Calculated results with some random noise added

HfO2 [Pca21], H_i defect next to a single Ta atom replacing Hf
functional: approximate HSE06
transition level for +2/0 relative to the VBM: 4.01 eV

Hf0.5Zr0.5O2 in hafnia's polar orthorhombic form, with Hf and Zr in alternate (001) planes, F at a site normally held by O next to one Ga atom in place of a host Hf atom
functional: approximate HSE06
remark: the host may rearrange around F_O–Ga_Hf(-2)
ε(0/-2) referenced to the valence band edge: 5.28 eV